crystal	space group	functional	imaginary part of the dielectric constant due to interband transitions at 1 eV
hexagonal Se₃HfSb₅	P6₃/mcm, no. 193	ML-r2SCAN+rVV10	19.4
tetragonal SnTaIr₂	P4/mmm, no. 123	ML-r2SCAN	19.8
orthorhombic Pd₉Zr₃Mg₄Sr₁₆	Pmm2, no. 25	ML-r2SCAN	29.5
Ba2AuTe3Ge4	P-4m2	ML-r2SCAN	16.1
Y2Pt2In	P4/mbm	ML-r2SCAN	38.2
tetragonal Pt₇MgCa₂P₃	I-4m2, no. 119	ML-r2SCAN	40.2
tetragonal NiSc₄Si	P4/mcc, no. 124	ML-r2SCAN	35.4
tetragonal Ru₄Sc₃Ba	P4/mmm, no. 123	ML-r2SCAN	22.6
monoclinic Ta₆As₅F	C2/m, no. 12	ML-r2SCAN+rVV10	33.3
Mg5Rh4Bi	P4/mmm	ML-r2SCAN	33.5
monoclinic In₅Ir₂Sr₄	P2/m, no. 10	ML-r2SCAN	32.0
orthorhombic Mg₃Sr	Pmmn, no. 59	ML-r2SCAN	37.5
Ca2BaCuN	P4/mmm	ML-r2SCAN	7.4
hexagonal Re₂N	P6₃/mmc, no. 194	ML-r2SCAN	14.5
rhombohedral Al₃ScLa₂Si₄	R-3m, no. 166	ML-r2SCAN	23.1
Zn4As6Pt2O3	Cm	ML-r2SCAN	8.4
In6PtCu5	Cmmm	ML-r2SCAN	38.0
tetragonal Al₂Ni₃Ta	P4/mmm, no. 123	ML-r2SCAN	18.4
Hf2Rh3Zn	P-3m1	ML-r2SCAN	24.7
orthorhombic Ag₅BaSe₄	Immm, no. 71	ML-r2SCAN+rVV10	4.02
hexagonal IrNiP₂	P6₃/mmc, no. 194	ML-r2SCAN	24.6
hexagonal Nb₄Sn₂₁GePb₇Se₃₆	P-6m2, no. 187	ML-r2SCAN+rVV10	8.0
tetragonal In₅Sc₄Ca	P4/mmm, no. 123	ML-r2SCAN	32.5
MgCrNi6	P4/mmm	ML-r2SCAN	61
tetragonal PdNbZn	P4/nmm, no. 129	ML-r2SCAN	47.5
tetragonal ordered Hf₀.₅Ti₀.₅Rh	P4/mmm, no. 123	ML-r2SCAN	29.3
PrPd2Ge2	P4/nmm	ML-r2SCAN	29.3
orthorhombic Au₅Ca₆As	Immm, no. 71	ML-r2SCAN	20.6
orthorhombic RhWSi₂	Pnma, no. 62	ML-r2SCAN	21.2
hexagonal BiCrNbC	P-6m2, no. 187	ML-r2SCAN	41.5
SrSn6Zn6	Immm	ML-r2SCAN	71
monoclinic Ag₅Rh₂Mg₅	C2/m, no. 12	ML-r2SCAN	30.5